Estimated by a model fitted to DFT

estimated HSE06 gives a Ge_Si-Cu_i pair in beta-silicon carbide an E_bind ((Ge_Si-Cu_i) (q = +1) from Ge_Si (q = 0) + Cu_i (q = +1), > 0 is attractive) of 0.08 eV.
ML-estimated HSE06 gives a La_Ga-Si_Ga pair in monoclinic gallium oxide an E_bind ((La_Ga-Si_Ga) (q = +1) from La_Ga (q = 0) + Si_Ga (q = +1), > 0 is attractive) of 0.16 eV.
ML-HSE06 predicts that a Mg_Al-S_O pair in α-alumina (space group R-3c, No. 167) has an E_bind (neutral pair from neutral constituents, > 0 is attractive) of 1.74 eV.
ML-predicted HSE06 predicts that Be on Zr's site next to a vacancy of Hf in HfZrO4 (space group Pc) (an ordered alloy) has an E_bind (neutral pair from neutral constituents, > 0 is attractive) of 1.68 eV.
ML-HSE06 predicts that a Fe_Hf-Cu_i pair in m-hafnium oxide has an E_bind ((Fe_Hf-Cu_i) (q = 0) from Fe_Hf (q = -1) + Cu_i (q = +1), > 0 is attractive) of 1.02 eV.
ML-predicted HSE06 predicts that a Be_Ga-H_i pair in α-gallium nitride has an E_bind (EF = Ev + Eg/2, > 0 is attractive) of 1.64 eV.
estimated HSE06 predicts that a Li_i-Ni_i pair in diamond cubic silicon (space group Fd-3m, No. 227) has an E_bind ((Li_i-Ni_i) (q = +1) from Li_i (q = +1) + Ni_i (q = 0), > 0 is attractive) of 0.08 eV.
surrogate HSE06 predicts that a C_Ge-H_Ge pair in germanium-I has an E_bind ((C_Ge-H_Ge) (q = -3) from C_Ge (q = 0) + H_Ge (q = -3), > 0 is attractive) of -0.35 eV.
ML-predicted HSE06 predicts that a Na_Al-Sn_Al pair in wurtzite aluminum nitride has an E_bind ((Na_Al-Sn_Al) (q = -3) from Na_Al (q = -2) + Sn_Al (q = -1), > 0 is attractive) of -0.53 eV.